tetragonal CdGeAs2 (100) covered by α-Pt2Si (100) was studied in ML-r2SCAN+rVV10 with HSE06 band edges (remark: this method failed a lab check), where its Schottky barrier to the conduction band equals 0.15 eV.